Values estimated by a neural network for known or invented materials:

With ML-r²SCAN, we obtain for Ca2Ge4Au5 in Fmmm a maximum plasma frequency of 4.87 eV.
Calculations on intermetallic Y₁₂NiIn₃ in P4/mmm with ML-r²SCAN yield a maximum plasma frequency of 2.03 eV.
Calculations on intermetallic LaIr₂Al₅ in Fmm2 with ML-r²SCAN yield a maximum plasma frequency of 5.11 eV.
With ML-r²SCAN, we obtain for titanium niobium tin boride (TiNbSnB) in P6̄m2 a maximum plasma frequency of 3.82 eV.
With ML-r²SCAN, we obtain for intermetallic CrPt₃Zn₂ in C2/m a maximum plasma frequency of 3.37 eV.
With ML-r²SCAN, we obtain for HgMg₂OPd₁₅Se₂ in P4/mmm a maximum plasma frequency of 3.19 eV.
Calculations on strontium zinc vanadium sulfide (Sr₂ZnVS₆) in C2/m with ML-r²SCAN yield a maximum plasma frequency of 1.82 eV.
With ML-r²SCAN, we obtain for OSe₂Yb₂ in P2₁/c a maximum plasma frequency of 0.79 eV.
With ML-r²SCAN, we obtain for intermetallic Ca₂Pd₂Pt in Fdd2 a maximum plasma frequency of 3.09 eV.
With ML-r²SCAN, we obtain for intermetallic FeCo₂Nb₃ in P2₁/m a maximum plasma frequency of 2.85 eV.
With ML-r²SCAN, we obtain for intermetallic Ca₃Ag₂Sc₉ in Immm a maximum plasma frequency of 1.94 eV.
With ML-r²SCAN, we obtain for intermetallic CaSn₂ in R3̄m a maximum plasma frequency of 2.04 eV.
Calculations on AlLaNiTe in R3m with ML-r²SCAN yield a maximum plasma frequency of 2.63 eV.
Calculations on Ba4AlBi in C2/c with ML-r²SCAN yield a maximum plasma frequency of 1.71 eV.
With ML-r2SCAN+rVV10, we obtain for CeTiMoSe3S4 in P2/m a maximum plasma frequency of 1.84 eV.
Calculations on La2Ru3RhGe4 in Pm with ML-r²SCAN yield a maximum plasma frequency of 4.45 eV.
With ML-r²SCAN, we obtain for intermetallic Mg₉Ga₂₂Au₁₈ in P4̄m2 a maximum plasma frequency of 5.83 eV.
Calculations on intermetallic Y₂Zn₆Sn in C2/m with ML-r²SCAN yield a maximum plasma frequency of 4.99 eV.
With ML-r²SCAN, we obtain for magnesium tin germanide (Mg₂SnGe₂) in P4/mbm a maximum plasma frequency of 6.65 eV.
Calculations on beryllium nickel silicide (Be₆NiSi₂) in P6̄2m with ML-r²SCAN yield a maximum plasma frequency of 6.50 eV.
With ML-r²SCAN, we obtain for intermetallic Ag₂LaSc₂ in P3̄m1 a maximum plasma frequency of 2.97 eV.
With ML-r²SCAN, we obtain for Hf₂S₃Se₁₀Sr₄Y₈ in Amm2 a maximum plasma frequency of 3.07 eV.
With ML-r²SCAN, we obtain for strontium zirconium bismuth phosphide (SrZr₆BiP₄) in R3̄m a maximum plasma frequency of 3.06 eV.
With ML-r²SCAN, we obtain for intermetallic La₅Cu₄Ag in P4/mmm a maximum plasma frequency of 5.11 eV.